Approximate values from a learned model for materials that may not exist (not calculations)

ML-r2SCAN+rVV10 with HSE06 band edges gives NaBr(100) (Fm-3m) on CaS(100) (Fm-3m) a valence offset (film less substrate) of -1.43 eV.

ML-r2SCAN with HSE06 band edges gives the Co_{Cd} defect in ordered Cd0.2Zn0.8Se in I-4m2, No. 119 (in the growth limit that most favours this defect) (remark: further charges may be stable) a formation energy with Fermi level in mid gap of 0.06 eV.

ML-DFT (r2SCAN) predicts that the (11-1) surface of KTa3O8 in P21/c has a surface energy of 0.83 J/m².

ML-hybrid DFT (HSE06) gives C1 La2 S1 in Fd-3m, No. 227 an estimated band gap of 0.19 eV.

ML-DFT (r2SCAN) predicts that HfC on AlN(10-10) has an interface energy of 2.55 J/m².

ML-r2SCAN+rVV10 gives Au(001) on GeO2(110) (rutile structure) (remark: this method failed a lab check) a work of separation of 0.89 J/m².

ML-r2SCAN+rVV10 with HSE06 band edges predicts that P vacancy in Mg13BeSn13SiP28 in P1 (remark: further charges may be stable) has a transition level above valence band (0/-1) of 1.20 eV.

ML-r2SCAN with HSE06 band edges gives ReSi on a Ga2AsSb(110) substrate (remark: this method failed a lab check) an electron barrier of 0.07 eV.

ML-r2SCAN+rVV10 with HSE06 band edges gives single-layer SnS contacted by Zn(10-10) (remark: this method failed a lab check) an electron barrier of 0.94 eV.

ML-DFT (r2SCAN) predicts that Ge-doped Cu at 550 K has a free energy of segregation to grain boundaries of -0.39 eV.

ML-DFT (r2SCAN) gives the (0001) face of Er5 Si3 in P63/mcm, No. 193 a work function of 2.51 eV.

ML-HSE06 with spin–orbit coupling predicts that In0.875Al0.125As0.9375P0.0625/InP on In0.5625Ga0.4375As(001) (remark: this method failed a lab check) has an electron barrier from the first layer into the second of 0.27 eV.